Predictions of a model fitted to DFT for possibly hypothetical materials (not calculations):

## amorphous 74.4HfO₂-16.3Ta₂O₅-9.3BaO (mol%)
ML-r2SCAN with HSE06's shift results
remark: a learned potential made the glass; this method failed a lab check
predicted E_Tauc: 5.0 eV

## PtGeSe (space group Pca2₁), O at the Se position
ML-r2SCAN with HSE06 band edges results
remark: further charges may be stable
donor level (+/0) above E_v: 0.0 eV

## Ga₅Cu₄Pd₆Pt₃Au₂ (space group R3m)
ML-r2SCAN results
shear elastic modulus: 42 GPa

## BaZr4N6 (space group Cmcm)
ML-r2SCAN results
static ε_r: 52

## PbRh electrode on HfO₂
ML-r2SCAN results
remark: a learned potential made the glass
work per unit area to separate the interface without relaxation: 0.2 J m-2

## Ba₃BP₃ (space group P6₃/m), (11-20) slab
ML-r2SCAN results
ionization potential: 2.8 eV

## Mn4Ge2CZn (space group P-3m1)
ML-r2SCAN results
predicted band gap: 0.0 eV

## In₀.₆₈₇₅Al₀.₃₁₂₅As/AlAs₀.₆₂₅Sb₀.₃₇₅ heterojunction grown on InAs₀.₃₇₅Sb₀.₆₂₅(110)
ML-HSE06+SOC results
remark: this method failed a lab check
conduction-band edge of AlAs₀.₆₂₅Sb₀.₃₇₅ above that of In₀.₆₈₇₅Al₀.₃₁₂₅As: 0.7 eV

## vanadium molybdenum silicide (V₇MoSi₁₆) (space group P222), (101) slab
ML-r2SCAN results
γ_surf: 2.0 J m-2

## technetium nitride (Tc₃N₂) (space group R-3m), neutral N monovacancy, N-rich conditions
ML-LDA results
formation energy E_f: 1.5 eV

## Mn₄ZnGeN₂ (space group P4mm)
ML-r2SCAN+rVV10 results
shear elastic modulus: 66 GPa

## calcium orthogermanate (space group I4/mmm)
ML-r2SCAN results
static ε_r: 21